Estimates, from a fitted model

Worth remembering: YbBPt2 (P6_222, #180) has an ML-estimated electrical resistivity of 130 microhm-centimetres.
Worth remembering: Ce3Ba has an ML-estimated electrical resistivity of 140 microhm-centimetres.